Machine-learning estimates, not calculations

Within ML-estimated r²SCAN+rVV10, CoAl(110) on MgSiN2(100) (β-NaFeO2 structure) (remark: this method failed its lab check) is found to have an interface separation energy of 2.2 J m-2.
Within ML-estimated r²SCAN+rVV10, Pnma Cr3C2(001) on I41/a SrZnF4(001) (remark: this method failed a lab check: work of separation) is found to have a work of separation per unit area of 1.4 J m-2.
Within ML-estimated r²SCAN+rVV10, the Cd(10-10)/Re(10-10) interface is found to have a work of separation per unit area of 2.8 J m-2.
the Nb(110)/In4Te3(010) interface was studied in ML-estimated r²SCAN+rVV10 (remark: this method failed a lab check: work of separation), where its work of separation per unit area equals 1.2 J m-2.
Within ML-estimated r²SCAN+rVV10, Pnma PtSi(101) on Pm-3m HfRu(110) is found to have a work of separation per unit area of 3.8 J m-2.
Within ML-estimated r²SCAN+rVV10, the OsP2(101)/K2MgH4(001) interface is found to have a work of separation per unit area of 0.6 J m-2.
the Cu3Sn(001)/YB6(110) interface was studied in ML-estimated r²SCAN+rVV10, where its work of separation per unit area equals 1.8 J m-2.
the FePd(001)/AgAlSe2(101) interface was studied in ML-estimated r²SCAN+rVV10 (remark: this method failed a lab check: work of separation), where its work of separation per unit area equals 1.8 J m-2.
a Fe(110)/CaMoO4(112) (scheelite type) stack was studied in ML-estimated r²SCAN+rVV10 (remark: this method failed a lab check: a work of adhesion's change between two substrates), where its interface separation energy equals 1.1 J m-2.
the ZrGe(010)/Mg3Sb2(10-11) interface was studied in ML-estimated r²SCAN+rVV10 (remark: this method failed a lab check: work of separation), where its work of separation per unit area equals 1.5 J m-2.
Within ML-estimated r²SCAN+rVV10, the Gd2BiO2(001)/ZrW2(111) interface is found to have a work of separation per unit area of 3.4 J m-2.
the BaAgP(0001)/Dy2O2Te(103) interface was studied in ML-estimated r²SCAN+rVV10, where its work of separation per unit area equals 0.6 J m-2.